Estimated by a model fitted to DFT

Within ML-HSE06, Ba on Zr's site next to Ta on Si's site in zircon, ZrSiO4 (remark: shallow levels aren't counted) is found to have a transition level for -2/-3 relative to the VBM of 6.1 eV.
Within surrogate HSE06, the 1NN complex of an interstitial Cl atom with Te at a site normally held by C in 4H-SiC (P63mc) (remark: shallow levels aren't counted) is found to have a +3/+1 level, VBM-referenced of 1.35 eV.
Within ML-HSE06, the Zr_Si-V_Si pair in zircon-type HfSiO4 (remark: shallow levels aren't counted) is found to have a (0/-1) level measured from the valence band maximum of 2.27 eV.
Within ML-HSE06, the Sc_Hf-Ta_Hf pair in polar orthorhombic HfO2 (Pca21) (remark: shallow levels aren't counted) is found to have a ε(+1/0) above the valence band maximum of 0.55 eV.
Mo migration by the interstitial mechanism in LaAlO3 (R-3c) (rhombohedral, charge +3) was studied in estimated HSE06, where its activation energy for migration equals 2.07 eV.
Within surrogate HSE06, Zn on the Al site beside Sn at an Al site in α-Al2O3 (R-3c) is found to have a binding energy (positive if they attract) (Sn_Al(-1) + Zn_Al(-1) → Sn_Al–Zn_Al(-2)) of -0.3 eV.
Within ML-estimated r2SCAN, diffusing Pt interstitials, q = 0 in CdTe (F-43m) (zinc-blende) is found to have an energy barrier for diffusion (excluding formation) of 0.58 eV.
Within ML-estimated HSE06, the H_i defect with one Fe atom in place of a host Sc atom as its nearest neighbour in cubic Sc2O3 (Ia-3) is found to have a binding energy of the 0 complex of 0.8 eV.